Sb2Po2S (space group R-3m, no. 166) was studied in ML-r2SCAN+rVV10, where its imaginary part of the dielectric constant due to interband transitions at 2 eV equals 38.7.

Within ML-DFT (r2SCAN), Sr4Co6Se5S15 (space group R-3, no. 148) is found to have an imaginary part of the dielectric constant due to interband transitions at 2 eV of 5.57.

FeRu5Si2 (space group P-3m1) was studied in ML-DFT (r2SCAN), where its imaginary part of the dielectric constant due to interband transitions at 2 eV equals 33.0.

Within ML-r2SCAN+rVV10, Ta2MoSe4S2 (space group P3m1, no. 156) is found to have an imaginary part of the dielectric constant due to interband transitions at 2 eV of 3.48.

GdY4Ga10Cu2Ni3 (space group Cmc21) was studied in ML-DFT (r2SCAN), where its imaginary part of the dielectric constant due to interband transitions at 2 eV equals 23.2.

Hf3Ti7Po2Ir2Rh4 (space group Pm, no. 6) was studied in ML-DFT (r2SCAN), where its imaginary part of the dielectric constant due to interband transitions at 2 eV equals 21.9.

Ca2SAgC (space group P4/mmm, no. 123) was studied in ML-DFT (r2SCAN), where its imaginary part of the dielectric constant due to interband transitions at 2 eV equals 3.20.

Within ML-DFT (r2SCAN), Ti5AgSb3 (space group P6_3/mcm, no. 193) is found to have an imaginary part of the dielectric constant due to interband transitions at 2 eV of 15.2.

Within ML-r2SCAN+rVV10, Sr3Au (space group Cmcm, no. 63) is found to have an imaginary part of the dielectric constant due to interband transitions at 2 eV of 7.4.

La2Au3ZnSi4 (space group P-4m2, no. 115) was studied in ML-DFT (r2SCAN), where its imaginary part of the dielectric constant due to interband transitions at 2 eV equals 21.6.

Within ML-DFT (r2SCAN), LaCuZn2 (space group Cmcm, no. 63) is found to have an imaginary part of the dielectric constant due to interband transitions at 2 eV of 24.7.

Within ML-DFT (r2SCAN), BaDy4SbAs2 (space group P4/mmm, no. 123) is found to have an imaginary part of the dielectric constant due to interband transitions at 2 eV of 6.8.